Values estimated by a neural network for known or invented materials.

Calculations on ScNi₂/Si (100), with S segregation with ML-r²SCAN with HSE06 band edges (remark: this method failed a lab check) yield an electron barrier of 0.32 eV.
With ML-r²SCAN with HSE06 band edges, we obtain for CaSi on β-Ga2O3(001) (remark: this method failed a lab check) an electron barrier of -0.16 eV.
Calculations on VNi₂/InP (100) with ML-r²SCAN with HSE06 band edges (remark: this method failed a lab check) yield an electron barrier of 0.38 eV.
Calculations on BePd/InP (100) with ML-r²SCAN with HSE06 band edges (remark: this method failed a lab check) yield an electron barrier of 0.38 eV.
With ML-r²SCAN with HSE06 band edges, we obtain for Sc₃In/O-terminated diamond (100) (remark: this method failed a lab check) an electron barrier of 3.26 eV.
Calculations on Ni₂Ga₃/β-Ga₂O₃ (-201) with ML-r²SCAN with HSE06 band edges (remark: this method failed a lab check) yield an electron barrier of 0.54 eV.
Calculations on ErH₂/SiGe (100) with ML-r²SCAN with HSE06 band edges (remark: this method failed a lab check; 4f levels left out) yield an electron barrier of 0.33 eV.
With ML-r²SCAN with HSE06 band edges, we obtain for NbSn₂/Si (100) (remark: this method failed a lab check) an electron barrier of 0.49 eV.
Calculations on LaPt₂/O-terminated diamond (100) with ML-r²SCAN with HSE06 band edges (remark: this method failed a lab check) yield an electron barrier of 4.08 eV.
Calculations on W/GaN (0001) with ML-r²SCAN with HSE06 band edges (remark: this method failed a lab check) yield an electron barrier of 0.72 eV.
Calculations on AuCu/AlGaAs₂ (001) with ML-r²SCAN with HSE06 band edges (remark: this method failed a lab check) yield an electron barrier of 1.04 eV.
With ML-r²SCAN with HSE06 band edges, we obtain for W5Si3 on Si(001), with segregated Pt (remark: this method failed a lab check) an electron barrier of 0.71 eV.
Calculations on CuZn/Si (100), with N segregation with ML-r²SCAN with HSE06 band edges (remark: this method failed a lab check) yield an electron barrier of 0.54 eV.
With ML-r²SCAN with HSE06 band edges, we obtain for Ta₃Au/ZnS (001) (remark: this method failed a lab check) an electron barrier of 1.17 eV.
With ML-r²SCAN with HSE06 band edges, we obtain for Sc₅Sn₃/Si (111) (remark: this method failed a lab check) an electron barrier of 0.21 eV.
With ML-r²SCAN with HSE06 band edges, we obtain for Y₅Si₃/In₂AsP (001) (remark: this method failed a lab check) an electron barrier of -0.27 eV.
Calculations on Hf5Sn3 on InGaAs2(001) with ML-r²SCAN with HSE06 band edges (remark: this method failed a lab check) yield an electron barrier of -0.08 eV.
With ML-r²SCAN with HSE06 band edges, we obtain for NbB₂/O-terminated diamond (111) (remark: this method failed a lab check) an electron barrier of 3.86 eV.
Calculations on Hf2Pd on Ge(110) with ML-r²SCAN with HSE06 band edges (remark: this method failed a lab check) yield an electron barrier of 0.48 eV.
With ML-r²SCAN with HSE06 band edges, we obtain for Zr2Si on AlN(0001) (remark: this method failed a lab check) an electron barrier of 2.48 eV.
Calculations on VCoSi/α-Ga₂O₃ (0001) with ML-r²SCAN with HSE06 band edges (remark: this method failed a lab check) yield an electron barrier of 0.52 eV.
With ML-r²SCAN with HSE06 band edges, we obtain for Sb/AlGaN₂ (10-10) (remark: this method failed a lab check) an electron barrier of 1.69 eV.
Calculations on YGa2 on N-terminated diamond(110) with ML-r²SCAN with HSE06 band edges (remark: this method failed a lab check) yield an electron barrier of 2.63 eV.
Calculations on MoPt2Si3 on 4H-SiC(000-1) with ML-r²SCAN with HSE06 band edges (remark: this method failed a lab check) yield an electron barrier of 1.27 eV.
Calculations on Ag₃In/Ge (100) with ML-r²SCAN with HSE06 band edges (remark: this method failed a lab check) yield an electron barrier of 0.66 eV.
Calculations on Ti₃Cu₄/AlP (001) with ML-r²SCAN with HSE06 band edges (remark: this method failed a lab check) yield an electron barrier of 0.52 eV.
Calculations on TaV₂/Si (111) with ML-r²SCAN with HSE06 band edges (remark: this method failed a lab check) yield an electron barrier of 0.42 eV.
Calculations on ScB₁₂/Ge (111) with ML-r²SCAN with HSE06 band edges (remark: this method failed a lab check) yield an electron barrier of 0.53 eV.
With ML-r²SCAN with HSE06 band edges, we obtain for Nb₃Sn/Ge (110) (remark: this method failed a lab check) an electron barrier of 0.52 eV.
Calculations on OsB₂/InAs (100) with ML-r²SCAN with HSE06 band edges (remark: this method failed a lab check) yield an electron barrier of -0.47 eV.
With ML-r²SCAN with HSE06 band edges, we obtain for Sc₅Sn₃/4H-SiC (000-1) (remark: this method failed a lab check) an electron barrier of 1.04 eV.
With ML-r²SCAN with HSE06 band edges, we obtain for TiS/4H-SiC (0001) (remark: this method failed a lab check) an electron barrier of 0.63 eV.